# A fitted model's guesses for possibly hypothetical materials

Compound & Space group & System & Method & Remark & Result \\
\hline
Er2Al3Si & R-3m & - & ML-r2SCAN & - & formation energy per atom -0.6 eV atom⁻¹ \\
Sr3Y2PuN6 & C2/m & (010) surface & ML-r2SCAN & - & ionization potential 2.5 eV \\
potassium cobalt oxide KCoO$_{2}$ & I$\bar{4}$2d & - & ML-r2SCAN & - & predicted E$_{g}$ 0.7 eV \\
Ba$_{3}$SbN & Pm$\bar{3}$m & - & ML-r²SCAN+rVV10 & - & average LTC at 300 K excluding isotope scattering, from r2SCAN Boltzmann transport calculations 1.5 W/m·K \\
barium thallium indium telluride Ba$_{2}$TlInTe$_{5}$ & P$\bar{1}$ & (010) surface plane, from the bulk band edges & ML-r²SCAN+rVV10 & - & ionization potential 5.1 eV \\
BaBiSbO$_{6}$ & P$\bar{3}$1c & lead atom occupying a bismuth lattice site & ML-r²SCAN with HSE06 band edges & further charges may be stable & (0/-) level relative to the valence band maximum 1.7 eV \\
glassy La–Nb–Zr–O (15 at.% La, 15 at.% Nb, 3.3 at.% Zr and 66.7 at.% O) & - & - & ML-r²SCAN with HSE06's shift & a learned potential made the glass; this method failed a lab check & predicted band gap energy by the Tauc method 4.6 eV \\
bilayer ZrGeTe4 & - & - & ML-r²SCAN+rVV10 & this method failed a lab check & W$_{sep}$ 0.35 J/m2 \\
β-Al$_{0.25}$In$_{0.25}$Ga$_{1.5}$O$_{3}$–β-Al$_{0.5}$In$_{0.5}$GaO$_{3}$ heterointerface, coherently strained to (001)-oriented β-Ga$_{2}$O$_{3}$ & - & - & an ML model of a dielectric-dependent hybrid + SOC & this method failed a lab check & valence band offset of β-Al$_{0.25}$In$_{0.25}$Ga$_{1.5}$O$_{3}$ with respect to β-Al$_{0.5}$In$_{0.5}$GaO$_{3}$ -0.2 eV \\
barium triselenide & P$\bar{4}$2$_{1}$m & - & ML-r²SCANh & - & static dielectric constant ε$_{0}$ 13 \\
Ba-Sr-Ca compound Ba$_{2}$Sr$_{2}$Ca$_{3}$ & R$\bar{3}$m & - & ML-r2SCAN & - & predicted E$_{g}$ 0.0 eV \\
V$_{4}$Si$_{5}$As$_{3}$ & P4mm & - & ML-r2SCAN & - & bulk modulus B$_{0}$ 163 GPa \\
amorphous Sb64Se36 & - & - & ML-HSE06 & a learned potential made the glass & predicted bandgap without tail states 1.3 eV \\
Ni-Pt compound Ni$_{2}$Pt$_{3}$ & C2/c & (13$\bar{1}$) surface plane & ML-r2SCAN & - & electron work function 5.2 eV \\
BeGe2Si4P3 & Imm2 & - & ML-HSE06 & - & predicted E$_{g}$ 0.7 eV \\
amorphous Ge0.9Dy0.1O1.95 on monolayer MoS2 & - & - & ML-r²SCAN with hybrid band edges & a learned potential made the glass; this method failed a lab check; 4f levels left out & conduction band offset of Ge$_{0.9}$Dy$_{0.1}$O$_{1.95}$ with respect to MoS$_{2}$ 0.8 eV \\
Zr-Hf-Ir compound ZrHfIr & Pnma & (112) surface plane & ML-r2SCAN & - & E$_{surf}$ 2.0 J/m2 \\
Sb$_{2}$TeS$_{2}$ homobilayer & - & - & ML-r²SCAN+rVV10 & this method failed a lab check & W$_{sep}$ 0.30 J/m2 \\
Mg-Zn-In compound Mg$_{3}$Zn$_{3}$In$_{8}$ & Immm & - & ML-r2SCAN & - & resistivity ρ at 300 K 19 μΩ·cm \\
glassy Si–Al–Ti–O–N (23.5 at.% Si, 12.9 at.% Al, 2.7 at.% Ti, 38.3 at.% O and 22.5 at.% N) & - & - & ML-HSE06 & a learned potential made the glass & predicted gap with tail states 3.3 eV \\
Zn(0001) in contact with VN(001) (rock salt type) & - & - & ML-r²SCAN+rVV10 & this method failed a lab check & ideal work of separation 1.0 J/m2 \\
SrHg(100)/MgTe$_{2}$O$_{5}$(001) interface & - & - & ML-r²SCAN+rVV10 with HSE06 band edges & this method failed a lab check & electron barrier height 1.0 eV \\
GaScO3 & Ibca & interstitial Sc & ML-HSE06 & further charges may be stable & (0/-) level relative to the valence band maximum 4.9 eV \\
Mg2PWO6 & P21/c & - & ML-r²SCAN+U & - & modulus of rigidity (G) 88 GPa \\